Estimated by a model fitted to DFT

GaAs (space group F4̄3m, cubic), Hfᵢ diffusion, zinc-blende, net charge +4
functional: estimated HSE06
migration barrier: 1.93 eV

zinc-blende ZnSe (space group F4̄3m, cubic), iron incorporated on the zinc sublattice paired with tin incorporated on the zinc sublattice (FeZn–SnZn)
functional: ML-HSE06
remark: shallow levels aren't counted
transition level above valence band (+2/0): 1.59 eV

Cu₂O (space group Pn3̄m, cubic), Brᵢ diffusion, cuprite, singly negative
functional: ML-r2SCAN
migration barrier: 0.25 eV

monoclinic HfO2 (space group P21/c), Cd on Hf's site next to F on O's site
functional: estimated HSE06
binding energy (positive if they attract) (Cd_Hf(-2) + F_O(-1) → Cd_Hf–F_O(-3)): 0.79 eV